a ScNiSi contact to SiGe(001) was studied in ML-r2SCAN, where its interfacial energy per unit area (γ_int) equals 0.79 J/m2.
Within ML-r2SCAN, CaAg on SiGe(001) is found to have an interfacial energy per unit area (γ_int) of -0.31 J/m2.
a ZrC contact to Ge(111) was studied in ML-r2SCAN, where its interfacial energy per unit area (γ_int) equals 0.50 J/m2.
Within ML-r2SCAN, a Ti2In5 contact to GaN(0001) is found to have an interfacial energy per unit area (γ_int) of 0.69 J/m2.
Within ML-r2SCAN, a PdCoO2 contact to β-Ga2O3(100) is found to have an interfacial energy per unit area (γ_int) of 0.35 J/m2.
a V3Si contact to diamond(001) was studied in ML-r2SCAN, where its interfacial energy per unit area (γ_int) equals 3.54 J/m2.
Within ML-r2SCAN, HfN on Si(110) is found to have an interfacial energy per unit area (γ_int) of 1.37 J/m2.
Within ML-r2SCAN, a TaPt3 contact to GaN(000-1) is found to have an interfacial energy per unit area (γ_int) of 1.77 J/m2.
a Na contact to 4H-SiC(000-1) was studied in ML-r2SCAN, where its interfacial energy per unit area (γ_int) equals 1.95 J/m2.
Within ML-r2SCAN, a ZrGa2 contact to AlGaN2(0001) is found to have an interfacial energy per unit area (γ_int) of 1.19 J/m2.
Within ML-r2SCAN, a WGe2 contact to ZnO(000-1) is found to have an interfacial energy per unit area (γ_int) of 1.35 J/m2.
an AuGa2 contact to GaAs(110) was studied in ML-r2SCAN, where its interfacial energy per unit area (γ_int) equals 0.79 J/m2.
Ni3Sn4 on GaSb(110) was studied in ML-r2SCAN, where its interfacial energy per unit area (γ_int) equals 0.71 J/m2.
Within ML-r2SCAN, Hf on GaN(10-10) is found to have an interfacial energy per unit area (γ_int) of -2.57 J/m2.
a Ca5Ag3 contact to ZnSe(110) was studied in ML-r2SCAN, where its interfacial energy per unit area (γ_int) equals -2.51 J/m2.
Within ML-r2SCAN, an Y5Sn3 contact to β-Ga2O3(001) is found to have an interfacial energy per unit area (γ_int) of -3.94 J/m2.